Estimated by a model fitted to DFT

According to estimated r²SCAN+rVV10, Im-3m Nb(111) on P-3m1 HfS2(0001) (remark: this method failed a lab check: work of separation) has a work per unit area to separate the interface into two free surfaces of 2.04 J m-2.
At the estimated r²SCAN+rVV10 level, Fe₄N(111) (Pm3̄m) on MnPt(110) (P4/mmm) shows a work per unit area to separate the interface into two free surfaces of 3.86 J m-2.
At the estimated r²SCAN+rVV10 level, MoP(101̄0) (P6̄m2) on Ta₄AlC₃(0001) (P6₃/mmc) shows a work per unit area to separate the interface into two free surfaces of 4.27 J m-2.
According to estimated r²SCAN+rVV10, P63/mmc La(0001) on P21/c La2SiO5(010) (remark: this method failed a lab check: work of separation) has a work per unit area to separate the interface into two free surfaces of 1.14 J m-2.
At the estimated r²SCAN+rVV10 level, Sr(001) on top of Li₂SiO₃(100) (lithium metasilicate type) (remark: this method failed a lab check: a work of adhesion's change between two substrates) shows a reversible work per unit area to separate the interface into two free surfaces of 0.34 J m-2.
At the estimated r²SCAN+rVV10 level, NdB₆(111) (Pm3̄m) on BiNbO₄(010) (Pnna) (remark: this method failed a lab check: work of separation) shows a work per unit area to separate the interface into two free surfaces of 0.71 J m-2.
According to estimated r²SCAN+rVV10, Ta₂N(112̄1̄) (P3̄1m) on Ti₃Al(101̄0) (P6₃/mmc) has a work per unit area to separate the interface into two free surfaces of 4.49 J m-2.
At the estimated r²SCAN+rVV10 level, Pm-3m Cu3Au(111) on R-3c Al2O3(01-12) (remark: this method failed a lab check: work of separation) shows a work per unit area to separate the interface into two free surfaces of 1.25 J m-2.